Calculated results with some random noise added

We ran approximate HSE on N on As's site next to a vacancy of As in zinc-blende GaAs (F-43m) (remark: N_As–v_As can rearrange into a lower defect; v_As can rearrange into a lower defect) and found that its E_b ((N_As-V_As)^{•} from N_As^{×} + V_As^{•}, positive means attraction) is 0.19 eV.